amorphous Mg0.9Al0.1O1.05 on GaN / ML-r2SCAN with hybrid band edges (remark: a learned potential made the glass; this method failed a lab check) / CBO (insulator relative to the semiconductor) 1.08 eV
a-Ti<sub>0.9</sub>Nb<sub>0.1</sub>O<sub>2.05</sub> deposited on MoSe<sub>2</sub> monolayer / ML-r2SCAN with hybrid band edges (remark: a learned potential made the glass; this method failed a lab check) / CBO (insulator relative to the semiconductor) -0.03 eV
a-Nb<sub>0.9</sub>Zr<sub>0.1</sub>O<sub>2.45</sub> deposited on InP / ML-r2SCAN with hybrid band edges (remark: a learned potential made the glass; this method failed a lab check) / CBO (insulator relative to the semiconductor) 1.29 eV
a-B<sub>0.5</sub>Si<sub>0.5</sub>O<sub>0.39</sub>N<sub>0.91</sub> deposited on Ge<sub>7</sub>Sn / ML-r2SCAN with hybrid band edges (remark: a learned potential made the glass; this method failed a lab check) / CBO (insulator relative to the semiconductor) 3.72 eV
a-Dy<sub>0.6</sub>Pr<sub>0.4</sub>O<sub>1.5</sub> deposited on 4H-SiC / ML-r2SCAN with hybrid band edges (remark: a learned potential made the glass; this method failed a lab check; 4f levels left out) / CBO (insulator relative to the semiconductor) -0.20 eV
a-Si<sub>0.9</sub>Lu<sub>0.1</sub>O<sub>1.19</sub>N<sub>0.51</sub> deposited on GaN / ML-r2SCAN with hybrid band edges (remark: a learned potential made the glass; this method failed a lab check) / CBO (insulator relative to the semiconductor) 3.17 eV
a-Ga<sub>2</sub>Ti<sub>2</sub>O<sub>7</sub> deposited on InGaAs<sub>2</sub> / ML-r2SCAN with hybrid band edges (remark: a learned potential made the glass; this method failed a lab check) / CBO (insulator relative to the semiconductor) 1.76 eV
a-Ti<sub>0.9</sub>Si<sub>0.1</sub>O<sub>2</sub> deposited on Ge / ML-r2SCAN with hybrid band edges (remark: a learned potential made the glass; this method failed a lab check) / CBO (insulator relative to the semiconductor) 1.24 eV
a-Hf<sub>0.6</sub>Ca<sub>0.4</sub>O<sub>1.6</sub> deposited on WSe<sub>2</sub> monolayer / ML-r2SCAN with hybrid band edges (remark: a learned potential made the glass; this method failed a lab check) / CBO (insulator relative to the semiconductor) 2.53 eV
amorphous Nb0.8P0.2O1.7 on GaN / ML-r2SCAN with hybrid band edges (remark: a learned potential made the glass; this method failed a lab check) / CBO (insulator relative to the semiconductor) 0.89 eV
amorphous Er0.7Hf0.3O1.65 on InGaAs2 / ML-r2SCAN with hybrid band edges (remark: a learned potential made the glass; this method failed a lab check; 4f levels left out) / CBO (insulator relative to the semiconductor) 2.75 eV
amorphous Er0.5Si0.5O1.27N0.32 on GaN / ML-r2SCAN with hybrid band edges (remark: a learned potential made the glass; this method failed a lab check; 4f levels left out) / CBO (insulator relative to the semiconductor) 2.38 eV
amorphous Ga1O1.29N0.14 on Ge7Sn / ML-r2SCAN with hybrid band edges (remark: a learned potential made the glass; this method failed a lab check) / CBO (insulator relative to the semiconductor) 0.66 eV
a-Hf<sub>0.8</sub>Nb<sub>0.2</sub>O<sub>1.8</sub>N<sub>0.2</sub> deposited on 4H-SiC / ML-r2SCAN with hybrid band edges (remark: a learned potential made the glass; this method failed a lab check) / CBO (insulator relative to the semiconductor) 0.05 eV
a-Nd<sub>0.7</sub>Ta<sub>0.3</sub>O<sub>1.8</sub> deposited on GaN / ML-r2SCAN with hybrid band edges (remark: a learned potential made the glass; this method failed a lab check; 4f levels left out) / CBO (insulator relative to the semiconductor) 1.69 eV
amorphous AlTaO4 on monolayer MoS2 / ML-r2SCAN with hybrid band edges (remark: a learned potential made the glass; this method failed a lab check) / CBO (insulator relative to the semiconductor) 1.60 eV
amorphous Al0.7Sc0.3O1.29N0.14 on monolayer WS2 / ML-r2SCAN with hybrid band edges (remark: a learned potential made the glass; this method failed a lab check) / CBO (insulator relative to the semiconductor) 2.04 eV
a-Ga<sub>0.8</sub>Si<sub>0.2</sub>O<sub>1.16</sub>N<sub>0.29</sub> deposited on Si / ML-r2SCAN with hybrid band edges (remark: a learned potential made the glass; this method failed a lab check) / CBO (insulator relative to the semiconductor) -0.15 eV
a-MgSiO<sub>3</sub> deposited on GaN / ML-r2SCAN with hybrid band edges (remark: a learned potential made the glass; this method failed a lab check) / CBO (insulator relative to the semiconductor) 3.03 eV
a-Al<sub>0.6</sub>La<sub>0.4</sub>O<sub>1.5</sub> deposited on GaAs / ML-r2SCAN with hybrid band edges (remark: a learned potential made the glass; this method failed a lab check) / CBO (insulator relative to the semiconductor) 2.25 eV
a-Hf<sub>0.9</sub>Si<sub>0.1</sub>O<sub>2</sub> deposited on 4H-SiC / ML-r2SCAN with hybrid band edges (remark: a learned potential made the glass; this method failed a lab check) / CBO (insulator relative to the semiconductor) 1.08 eV
a-Be<sub>0.6</sub>Ti<sub>0.4</sub>O<sub>1.4</sub> deposited on MoS<sub>2</sub> monolayer / ML-r2SCAN with hybrid band edges (remark: a learned potential made the glass; this method failed a lab check) / CBO (insulator relative to the semiconductor) 1.32 eV
amorphous Si0.7Al0.3O1.85 on Si / ML-r2SCAN with hybrid band edges (remark: a learned potential made the glass; this method failed a lab check) / CBO (insulator relative to the semiconductor) 2.65 eV
a-P<sub>0.7</sub>Al<sub>0.3</sub>O<sub>2.2</sub> deposited on 4H-SiC / ML-r2SCAN with hybrid band edges (remark: a learned potential made the glass; this method failed a lab check) / CBO (insulator relative to the semiconductor) 3.79 eV